A fitted model's guesses for known or invented materials (not first-principles results)

compound & space group & system & functional & remark & transition level above valence band (0/-1) [eV] \\
\hline
monoclinic Sn7F16 & C2/c & Ga incorporated on the Sn sublattice (Ga(Sn)) & ML-HSE06 & further charges may be stable & 1.93 \\
BeSiAsP & Cc & Ga on Si's site & ML-r²SCAN with HSE06 band edges & further charges may be stable & 0.04 \\
monoclinic Ag3SbSe2S2 & C2 & N incorporated on the Sb sublattice (N(Sb)) & ML-HSE06 & further charges may be stable & 0.71 \\
Sr2YVO6 & Fm-3m & Cl on O's site & ML-HSE06 & further charges may be stable & 2.95 \\